Neural-network predictions for known or invented materials (not simulated directly)

When Os6IrC3 (osmium iridium carbide) (Ia-3, cubic) is calculated with ML-r²SCAN, the shear elastic modulus is 208 GPa. When amorphous La60Si29Al11 oxynitride with 31% N is calculated with ML-HSE (remark: a learned potential made the glass), the estimated bandgap energy with band tails included is 3.86 eV. We ran ML-r²SCAN+rVV10 with HSE06 band edges on the orthorhombic AlInN2(100) [wurtzite (11-20)]/rhombohedral YOF(0001) heterojunction and found that its band offset VBM(AlInN2) − VBM(YOF) is 2.15 eV. When V3Rh on Si(001) is calculated with ML-r²SCAN with HSE06 band edges (remark: this method failed a lab check), the n-type barrier height is 0.54 eV. We ran ML-r²SCAN on RhIr3Ce2Sr3Se6 (P3m1, trigonal) and found that its estimated electronic band gap is 0.00 eV. We ran ML-r²SCAN on HfCa2O2Te2 (I4/mmm, tetragonal) (at 300 K) and found that its κ_lat without phonon-isotope scattering is 3.7 W/(m·K). We ran ML-r²SCAN, from the Fermi surface on intermetallic Y2NiRu (P4/mmm, tetragonal) and found that its mean free-carrier plasma frequency ω_pl is 4.38 eV. When the (10-2) surface of MgBaNi2O5 (P-1) is calculated with ML-r²SCAN, the ionization potential is 4.07 eV. We ran ML-r²SCAN+rVV10 with HSE06 band edges on a 3C-Ag(100) contact on orthorhombic PdS2(001) (remark: this method failed a lab check) and found that its n-type barrier height is 0.23 eV. We ran ML-DD-RSH-CAM on Cl_{O} in SrAl2O7B2 (R32, rhombohedral) (remark: further charges may be stable) and found that its (0/-) CTL above the VBM is 7.78 eV. When the tetragonal SnO(001)/orthorhombic NdRhO3(100) heterojunction is calculated with ML-r²SCAN+rVV10 with HSE06 band edges (remark: 4f levels left out), the band offset VBM(SnO) − VBM(NdRhO3) is 1.01 eV. When S_{Ag} in Ag2BiScS4 (silver bismuth scandium sulfide) (P2/m, monoclinic) is calculated with ML-r²SCAN+rVV10 with HSE06 band edges (remark: further charges may be stable), the (+/0) CTL above the VBM is 0.18 eV. We ran ML-r²SCAN on the (010) surface of Ca5In2 (C2/c) and found that its workfunction is 2.94 eV. We ran ML-r²SCAN on a GdB6 contact on Ge(111) and found that its interface energy E_int is 0.94 J/m2. We ran ML-r²SCAN on CaHf2N2 (calcium hafnium nitride) (C2/m, monoclinic) and found that its ρ(300 K) is 34.5 μΩ cm. We ran ML-r²SCAN on LaIr4Ge6 (I-42m) and found that its free-carrier plasma frequency is 2.86 eV.